compound & space group & system & theory & result \\
\hline
Sb16Te3 & R-3m & (0001) surface & ML-RPBE & adsorption energy of COOH by RPBE 0.50 eV \\
Pt3AuZn4(211) surface & No. 123 & - & ML-r²SCAN & adsorption energy of O by r2SCAN 0.80 eV \\
NdCoSi(100) surface & No. 198 & - & an ML model of the study of adsorption in HSE06+D4 (starting from r2SCAN's structures) & adsorption energy of H by HSE06+D4 -1.03 eV \\
Sr5GeZn4(001) surface & No. 123 & - & an ML model of the study of adsorption in HSE06 (starting from r2SCAN's structures) & adsorption energy of S by HSE06 -2.59 eV \\
Lu2Ta3Si4(0001) surface & No. 194 & - & ML-RPBE & adsorption energy of N by RPBE -1.84 eV \\
TlSbSiO5 & R-3 & (11-20) surface & an ML model of the study of adsorption in HSE06+D4 (starting from r2SCAN's structures) & adsorption energy of OH by HSE06+D4 0.82 eV \\
MgPtIn(111) surface & No. 216 & - & ML-RPBE & adsorption energy of CO by RPBE -0.93 eV \\
Ti5Ga2Ca3(10-14) surface & No. 166 & - & ML-RPBE & adsorption energy of N by RPBE -2.61 eV \\
SrMg2GeSi(110) surface & No. 107 & - & an ML model of the study of adsorption in HSE06 (starting from r2SCAN+rVV10's structures) & adsorption energy of S by HSE06 -1.83 eV \\
BeCrVO4(100) surface & No. 62 & - & ML-RPBE & adsorption energy of O by RPBE -0.60 eV \\
Ca3SnSe4 & P2/c & (11-1) surface & ML-r²SCAN & adsorption energy of CO by r2SCAN -0.47 eV \\
Y4Ag3Ga5 & P63/mmc & (0001) surface & ML-RPBE & adsorption energy of H by RPBE -0.44 eV \\